Approximate values from a learned model for possibly hypothetical materials.

ML-r2SCAN run on La3Zn2GaRh6 in P-6m2 finished: ρ(300 K) = 47 μΩ·cm
ML-r2SCAN run on MgFe5SnRu2Pt in P4/mmm finished: modulus of rigidity (G) = 65 GPa
ML-HSE06 run on Y4Hf3O12 in P-1, Al on Hf's site (remark: further charges may be stable) finished: trap level Et − Ev (0/−) = 1.15 eV
ML-r²SCAN+rVV10 run on B2Te5O2 in I4/mmm finished: formation energy per atom = -0.70 eV/atom